Output of a DFT surrogate for materials that may not exist:

Q: What does ML-r2SCAN+rVV10 give for the Ga2O3(100) (β-gallia type)/Ca(001) interface (remark: this method failed a lab check)?
A: The separation work is 1.57 J/m².

Task: estimate the ML-r2SCAN+rVV10 result for a two-layer SnSbHO3 slab (remark: this method failed a lab check).
Answer: work of adhesion (Wad) 0.358 J/m²

Task: estimate the ML-r2SCAN+rVV10 result for C18H26Br2S2 (P-1).
Answer: electron effective mass m* 4.1 m_0

Task: estimate the ML-r2SCAN+rVV10 result for Ca6RhGa2 (P-62m).
Answer: enthalpy of formation -0.34 eV atom⁻¹

Task: estimate the ML-r2SCAN+rVV10 with HSE06 band edges result for the Sb_Ge defect in LaInGeS4 (P21, monoclinic) (remark: further charges may be stable).
Answer: (0/+) CTL above the VBM 0.80 eV

Q: What does ML-r2SCAN give for a (110) slab of vanadium palladium phosphide V3Pd2P (P4132, cubic)?
A: The vacuum work function is 4.20 eV.

Q: What does ML-r2SCAN give for Ni3Nb7O20 (Cm)?
A: The bulk modulus B is 170 GPa.

Task: estimate the ML-r2SCAN+rVV10 with HSE06 band edges result for the Ag(110) (Fm-3m)/CaS(100) (Fm-3m) interface (remark: this method failed a lab check).
Answer: Ec − EF at the interface 0.97 eV

Q: What does ML-r2SCAN give for the largely disordered CrZr–HfSiO4 interface (remark: a learned potential made the glass)?
A: The ideal work of separation with unrelaxed surfaces is 3.14 J/m².

Q: What does ML-r2SCAN give for a (10-1) slab of Na2Sc(HPO4)(PO4) (P21, monoclinic)?
A: The surface energy per unit area is 0.65 J/m².

Q: What does ML-r2SCAN give for ZnP4O11 (P-1, triclinic)?
A: The clamped-ion permittivity ε∞ computed with the r2SCAN functional is 2.53.

Task: estimate the ML-r2SCAN result for intermetallic YMg15Ni3Au21 (Cm, monoclinic).
Answer: ħω_p 4.65 eV